ML-DFT-r2SCAN gives SrB2SiO6 (C2/c, #15) a r2SCAN-calculated gap in the absence of spin-orbit effects of 6.2 eV.